Surrogate-model predictions

Within ML-HSE06, the Be–F complex (Beᵢ–Fᵢ) in monoclinic hafnia (remark: shallow levels aren't counted) is found to have a double donor level (2+/+) above E_v of 0.58 eV.